Output of a DFT surrogate for real and hypothetical materials:

Compound, Symmetry, Functional, Compression modulus [GPa]
La₃HO₃IF, P-3m1, ML-r2SCAN+rVV10, 57
AgPt₂Si₄, R-3m, ML-DFT-r2SCAN, 144